Surrogate-model predictions for known or invented materials (not calculations).

When SnS (P63mc) is calculated with ML-DFT (r2SCAN), the r2SCAN high-frequency relative permittivity is 9.
When amorphous Si86B14 oxynitride with 84% N is calculated with ML-r²SCAN+rVV10 (remark: a learned potential made the glass), the formation energy E_f is -1.3 eV/atom.